At the ML model of the study of a defect (r2SCAN+rVV10, against HSE06's band edges) level, Si on the Al site in indium aluminum phosphide InAl3P4 (P-43m) (remark: further charges may be stable) shows a defect formation energy E_f (EF at midgap, most favorable chemical potentials) of 0.07 eV.
According to ML-r²SCAN, a neutral B monovacancy in Y3B3Ga8 (Immm) (B-rich) has an E_f of 0.27 eV.